According to ML-DFT (r2SCAN), amorphous aluminum magnesium tantalum oxide (Al0.68Mg0.25Ta0.07O1.445) (remark: a learned potential made the glass) has an estimated band gap including tail states of 4.02 eV.
According to ML-DFT (r2SCAN), Ac2Si2O7 [P1, triclinic] (temp. 300 K) has an isotope-pure lattice thermal conductivity (LTC) of 1.53 W m⁻¹ K⁻¹.
At the ML-PBE0 level, TlEr2W2O8(EuO4) [C2/c, monoclinic] shows an electronic part of the relative permittivity (ε_el) of 4.29.
According to ML-DFT (r2SCAN), Ba2FeCrO5 [Pmma, orthorhombic] has an estimated bandgap of 1.14 eV.
According to ML-r2SCAN+D4, a neutral vacant S site in TmBiS3 [Cc, monoclinic] (S-rich) has an E_form of 2.03 eV.
According to ML-r2SCAN+rVV10 with HSE06 band edges, the Se self-interstitial in Ba2Zn6Se6S3 [P-4m2, tetragonal] (in the growth limit that most favours this defect) (remark: further charges may be stable) has a defect formation energy at mid-gap of 1.23 eV.
At the ML-r2SCAN+rVV10 level, K2AlBi5 [I4/mmm] shows a formation energy per atom of -0.15 eV/atom.
At the ML-DFT (r2SCAN) level, the (010) facet of orthorhombic copper zinc silicon sulfide (from the bulk band edges) shows an ionisation energy of 5.15 eV.
At the ML-r2SCAN+rVV10 level, a pair of Ge_Y and Y_Ge antisite defects in KYGeS3 [P21/m, monoclinic] (charge: 0) shows a defect formation energy E_form of a closely spaced antisite pair of 1.84 eV.
According to ML-r2SCAN+rVV10 with HSE06 band edges, monolayer α-In2Se3 (octahedral In down) on Sn(100) (remark: this method failed a lab check) has a Schottky barrier Φ_n of -0.46 eV.
At the ML-DFT (r2SCAN) level, a-IGTO (In:Ga:Sn = 53:36:11) (remark: a learned potential made the glass) shows a low-frequency dielectric constant of 14.6.
At the ML-r2SCAN with HSE06 band edges level, TaIr on SiGe(110) (remark: this method failed a lab check) shows a Schottky barrier Φ_n of 0.68 eV.